Wherever a method is named below, the value is a machine-learned estimate of what it would give, not a calculation or measurement. Some random noise has been added.

When substitutional antimony on the Si site at the interface of Si (001) with an overlayer of Au₃Cu (remark: an idealized interface) is treated with ML-predicted DFT (r2SCAN), the best-site segregation energy (interface minus semiconductor interior) is about -0.7 eV.
In this work, the segregation energy per atom (most stable interface position minus a position inside the semiconductor) for bismuth on a host lattice site at the interface of YGe on SiGe (001) (remark: an idealized interface) at the ML-predicted DFT (r2SCAN) level is about -1.3 eV.
Applied to an extra vanadium atom between lattice sites at the junction of ScZn and Si (001) (remark: an idealized interface), ML-predicted DFT (r2SCAN) gives the energy of segregation (dopant at the optimal interface site minus dopant in the semiconductor) as about -2.70 eV.
Applied to an interface between Y₅Si₃ and Ge (001) containing a single antimony atom replacing Ge (remark: an idealized interface), ML-predicted DFT (r2SCAN) gives the bulk-to-interface transfer energy (dopant energy at the best interface site minus that in the semiconductor) as -1.1 eV.
At the ML-predicted DFT (r2SCAN) level, the interfacial dopant segregation energy for a single nickel interstitial at the TiAl/Si (111) interface (remark: an idealized interface) is -1.4 eV.
For reference, the ML-predicted DFT (r2SCAN) dopant segregation energy (best interface site relative to the semiconductor interior, negative if the interface is preferred) for a-Ta₀.₉Nb₀.₁O₂.₅ on Si (001) with carbon substituting for Si at the interface (remark: an idealized interface; a learned potential made the glass) is about -1.4 eV.
The ML-predicted DFT (r2SCAN) value of the dopant segregation energy for interstitial silver at the buried interface of LaGe-covered Si (111) (remark: an idealized interface) is -1.8 eV.
The ML-predicted DFT (r2SCAN) number for the bulk-to-interface transfer energy (dopant energy at the best interface site minus that in the semiconductor) of TiSi on SiGe (001) with scandium at an interstitial site at the interface (remark: an idealized interface) is -2.7 eV.
The ML-predicted DFT (r2SCAN) prediction for the bulk-to-interface transfer energy (dopant energy at the best interface site minus that in the semiconductor) of HfGe₂ on Ge (001) with interstitial scandium at the interface (remark: an idealized interface) is -2.34 eV.
The value we adopt for the ML-predicted DFT (r2SCAN) interfacial dopant segregation energy of a substitutional boron atom at the interface that Si (111) forms with Nb₃Ir (remark: an idealized interface) is -0.6 eV.
In the ML-predicted DFT (r2SCAN) description of the bismuth-on-Si substitution in the interfacial region of a-Ho₂Si₂O₇/Si (001) (remark: an idealized interface; a learned potential made the glass), the best-site segregation energy (interface minus semiconductor interior) is -0.7 eV.
Result for the C_i defect at an interface site in the RhIn (relaxed from COD 1539275)/Si (001) stack (remark: an idealized interface), ML-predicted DFT (r2SCAN) level, segregation energy (negative when the best interface site is more stable than a site inside the semiconductor): about -1.8 eV.
The short answer is that the ML-predicted DFT (r2SCAN) energy of segregation (dopant at the optimal interface site minus dopant in the semiconductor) for substitutional gallium placed at the C₄₉-TiSi₂-on-SiGe (110) interface (remark: an idealized interface) is -0.5 eV.
If you need the interface segregation energy (lowest-energy interface site minus semiconductor bulk site) for an interface between ScRh₃ and Si (110) containing a substitutional phosphorus atom (remark: an idealized interface), ML-predicted DFT (r2SCAN) gives -1.06 eV.
